These calculated values have been blurred a little, so none is exact

compound; space group; case; method; remark; result
monoclinic HfO2; P21/c; In on Hf's site next to Ti on Hf's site; approximate DFT-HSE06; -; binding energy Eb (> 0 is attractive) for In_Hf[0] + Ti_Hf[0] -> (In_Hf-Ti_Hf)[0] -0.1 eV
corundum (Al2O3); -; (N_O–V_Al) defect complex; approximate DFT-HSE06; "N_O–v_Al can rearrange into a lower defect; the host may rearrange around v_Al(+1); v_Al can rearrange into a lower defect"; binding energy Eb (> 0 is attractive) for N_O[3+] + V_Al[+] -> (N_O-V_Al)[4+] 5.74 eV
alpha-quartz SiO2; -; (Zr_Si–Cu_i) defect complex; approximate DFT-HSE06; the host may rearrange around Zr_Si–Cu_i(-1); (+/-) transition level above the valence band 5.32 eV
4H-SiC; P6_3mc; (Cl_C–N_C) defect complex; approximate DFT-HSE06; Cl_C–N_C(+4) may not be converged; (4+/3+) transition level above the valence band 1.31 eV